Approximate values from a learned model for known or invented materials (not simulated directly):

ML-r²SCAN+rVV10 with HSE06 band edges predicts that the Ti(10-11)–MoSSe monolayer (Se side down) interface (remark: this method failed a lab check) has a ΦBn of 0.9 eV. ML-r²SCAN+rVV10 with HSE06 band edges predicts that monolayer phosphorene on CoSi2(110) (remark: this method failed a lab check) has a ΦBn of 0.6 eV. ML-r²SCAN+rVV10 with HSE06 band edges predicts that monolayer BiOCl on Cd(0001) (remark: this method failed a lab check) has a ΦBn of -0.4 eV. ML-r²SCAN+rVV10 with HSE06 band edges gives the Ir(111)–ZrSe2 monolayer interface (remark: this method failed a lab check) a ΦBn of 0.5 eV. ML-r²SCAN+rVV10 with HSE06 band edges predicts that the TiTe2–SnSe monolayer interface (remark: this method failed a lab check) has a ΦBn of 1.4 eV. ML-r²SCAN+rVV10 with HSE06 band edges gives the Cu(110)–SnS monolayer interface (remark: this method failed a lab check) a ΦBn of 0.7 eV. ML-r²SCAN+rVV10 with HSE06 band edges gives the Pb(111)–WSi2N4 monolayer interface (remark: this method failed a lab check) a ΦBn of 0.6 eV. ML-r²SCAN+rVV10 with HSE06 band edges predicts that the HfTe2–GaS monolayer interface (remark: this method failed a lab check) has a ΦBn of 1.3 eV. ML-r²SCAN+rVV10 with HSE06 band edges predicts that monolayer BiOBr on 1T-TaSe2 (remark: this method failed a lab check) has a ΦBn of 0.2 eV. ML-r²SCAN+rVV10 with HSE06 band edges predicts that the Td-MoTe2–ZrSe2 monolayer interface (remark: this method failed a lab check) has a ΦBn of 0.2 eV. ML-r²SCAN+rVV10 with HSE06 band edges predicts that the Al(110)–WSSe monolayer (S side down) interface (remark: this method failed a lab check) has a ΦBn of 0.3 eV. ML-r²SCAN+rVV10 with HSE06 band edges gives the Mg(10-10)–HfS2 monolayer interface (remark: this method failed a lab check) a ΦBn of 0.2 eV. ML-r²SCAN+rVV10 with HSE06 band edges gives the Pt(111)–MoTe2 monolayer interface (remark: this method failed a lab check) a ΦBn of 0.9 eV. ML-r²SCAN+rVV10 with HSE06 band edges predicts that the Co(10-10)–h-BN monolayer interface (remark: this method failed a lab check) has a ΦBn of 2.4 eV. ML-r²SCAN+rVV10 with HSE06 band edges gives the RuO2(110)–ZrSe3 monolayer interface (remark: this method failed a lab check) a ΦBn of 0.6 eV. ML-r²SCAN+rVV10 with HSE06 band edges predicts that the RhTe2–PbI2 monolayer interface (remark: this method failed a lab check) has a ΦBn of 0.8 eV. ML-r²SCAN+rVV10 with HSE06 band edges predicts that the TiTe2–GeSe monolayer interface (remark: this method failed a lab check) has a ΦBn of 1.6 eV. ML-r²SCAN+rVV10 with HSE06 band edges gives the Ru(11-20)–GaTe monolayer interface (remark: this method failed a lab check) a ΦBn of 0.9 eV. ML-r²SCAN+rVV10 with HSE06 band edges predicts that monolayer MoSi2N4 on Ag(100) (remark: this method failed a lab check) has a ΦBn of 0.1 eV. ML-r²SCAN+rVV10 with HSE06 band edges gives monolayer PtS2 on CoSi2(111) (remark: this method failed a lab check) a ΦBn of 1.0 eV. ML-r²SCAN+rVV10 with HSE06 band edges predicts that the Ta(110)–BiOI monolayer interface (remark: this method failed a lab check) has a ΦBn of -0.6 eV. ML-r²SCAN+rVV10 with HSE06 band edges predicts that the AuAl2(111)–Bi2Se3 monolayer interface (remark: this method failed a lab check) has a ΦBn of -0.9 eV. ML-r²SCAN+rVV10 with HSE06 band edges gives the NbSe2–WS2 monolayer interface (remark: this method failed a lab check) a ΦBn of 1.7 eV. ML-r²SCAN+rVV10 with HSE06 band edges gives the PdTe2–GaSe monolayer interface (remark: this method failed a lab check) a ΦBn of 1.3 eV.